InAs/In0.6875Al0.25Ga0.0625As0.9375Sb0.0625, (001) orientation, at the in-plane lattice constant of GaP by ML-HSE06 + spin-orbit coupling (remark: this method failed a lab check) => electron barrier from the first layer into the second layer 0.34 eV
InSb0.25P0.75/In0.6875Al0.125Ga0.1875As0.75Sb0.25, (001) orientation, at the in-plane lattice constant of AlSb by ML-HSE06 + spin-orbit coupling (remark: this method failed a lab check) => electron barrier from the first layer into the second layer -0.13 eV
AlSb0.375As0.625/Al0.1875In0.8125As, (001) orientation, at the in-plane lattice constant of GaAs by ML-HSE06 + spin-orbit coupling (remark: this method failed a lab check) => electron barrier from the first layer into the second layer -0.41 eV
GaSb/Al0.75Ga0.25As0.25Sb0.75, (001) orientation, at the in-plane lattice constant of InP by ML-HSE06 + spin-orbit coupling (remark: this method failed a lab check) => electron barrier from the first layer into the second layer 0.02 eV
In0.8125Ga0.1875As0.875Sb0.125/In0.6875Al0.3125As0.875Sb0.125, (001) orientation, at the in-plane lattice constant of In0.875Al0.125As by ML-HSE06 + spin-orbit coupling (remark: this method failed a lab check) => electron barrier from the first layer into the second layer 0.36 eV
Zn0.625Cd0.375Se/In0.875Ga0.125As0.1875P0.8125 on Zn0.625Cd0.375Se(001) by ML-HSE06 + spin-orbit coupling (remark: this method failed a lab check) => electron barrier from the first layer into the second layer -0.09 eV
MgTe0.8125S0.1875/Cd0.1875Mg0.8125Se0.1875Te0.8125, (001) orientation, at the in-plane lattice constant of CdTe by ML-HSE06 + spin-orbit coupling (remark: this method failed a lab check) => electron barrier from the first layer into the second layer -0.19 eV
Ga0.5625In0.4375As/InP0.9375As0.0625, (001) orientation, at the in-plane lattice constant of InAs by ML-HSE06 + spin-orbit coupling (remark: this method failed a lab check) => electron barrier from the first layer into the second layer 0.36 eV
GaP0.25As0.75/Hg0.1875Zn0.6875Cd0.125Se, (001) orientation, at the in-plane lattice constant of In0.5625Al0.4375P by ML-HSE06 + spin-orbit coupling (remark: this method failed a lab check) => electron barrier from the first layer into the second layer -0.44 eV
GaSb/In0.125Al0.8125Ga0.0625Sb, (001) orientation, at the in-plane lattice constant of GaSb by ML-HSE06 + spin-orbit coupling (remark: this method failed a lab check) => electron barrier from the first layer into the second layer 0.42 eV
GaSb0.5625P0.4375/In0.5Ga0.5As0.3125P0.6875, (001) orientation, at the in-plane lattice constant of InP by ML-HSE06 + spin-orbit coupling (remark: this method failed a lab check) => electron barrier from the first layer into the second layer -0.36 eV
Al0.375Ga0.625As0.8125Sb0.1875/In0.5Ga0.5As0.875Sb0.125, (110) orientation, at the in-plane lattice constant of GaSb by ML-HSE06 + spin-orbit coupling (remark: this method failed a lab check) => electron barrier from the first layer into the second layer -0.40 eV
In0.1875Al0.8125Sb/InP0.625Sb0.375 on Al0.4375Ga0.5625Sb(001) by ML-HSE06 + spin-orbit coupling (remark: this method failed a lab check) => electron barrier from the first layer into the second layer -1.01 eV
GaSb/GaSb0.875As0.125, (001) orientation, at the in-plane lattice constant of InAs0.5625Sb0.4375 by ML-HSE06 + spin-orbit coupling (remark: this method failed a lab check) => electron barrier from the first layer into the second layer -0.15 eV
AlSb/AlP on Ge(110) by ML-HSE06 + spin-orbit coupling (remark: this method failed a lab check) => electron barrier from the first layer into the second layer 0.17 eV
CdSe/InSb, (001) orientation, at the in-plane lattice constant of GaAs0.375Sb0.625 by ML-HSE06 + spin-orbit coupling (remark: this method failed a lab check) => electron barrier from the first layer into the second layer 0.47 eV
Al0.0625Ga0.9375As0.8125P0.1875/GaP, (001) orientation, at the in-plane lattice constant of GaSb by ML-HSE06 + spin-orbit coupling (remark: this method failed a lab check) => electron barrier from the first layer into the second layer 0.02 eV
GaSb/Al0.9375In0.0625Sb, (001) orientation, at the in-plane lattice constant of InP by ML-HSE06 + spin-orbit coupling (remark: this method failed a lab check) => electron barrier from the first layer into the second layer -0.08 eV
In0.4375Ga0.5625As0.875P0.125/AlP0.125As0.875, (001) orientation, at the in-plane lattice constant of InP by ML-HSE06 + spin-orbit coupling (remark: this method failed a lab check) => electron barrier from the first layer into the second layer 0.47 eV
ZnTe/MgS on ZnSe(001) by ML-HSE06 + spin-orbit coupling (remark: this method failed a lab check) => electron barrier from the first layer into the second layer -0.13 eV
Ge0.90625Si0.09375/AlSb0.875As0.125, (001) orientation, at the in-plane lattice constant of Si0.25Ge0.75 by ML-HSE06 + spin-orbit coupling (remark: this method failed a lab check) => electron barrier from the first layer into the second layer -0.18 eV
Al0.9375In0.0625N/In0.25Al0.6875Ga0.0625N, (0001) orientation, at the in-plane lattice constant of ZnO by ML-HSE06 + spin-orbit coupling (remark: this method failed a lab check) => electron barrier from the first layer into the second layer -0.88 eV
AlAs/GaSb0.3125P0.6875, (001) orientation, at the in-plane lattice constant of GaAs by ML-HSE06 + spin-orbit coupling (remark: this method failed a lab check) => electron barrier from the first layer into the second layer 0.25 eV
In0.5Ga0.5P/In0.6875Al0.3125As0.6875P0.3125 on In0.9375Ga0.0625P(001) by ML-HSE06 + spin-orbit coupling (remark: this method failed a lab check) => electron barrier from the first layer into the second layer -0.10 eV